These calculated values have been blurred a little, so none is exact

With approximate HSE06, we obtain for a nearest-neighbor pair of interstitial H and F replacing an O atom in α-Al2O3 a transition level above valence band (+2/0) of 5.23 eV. Calculations on Al on Zn's site next to interstitial H in zinc-blende ZnS with approximate HSE06 yield a location of ε(+2/0) above the valence band edge of 1.63 eV.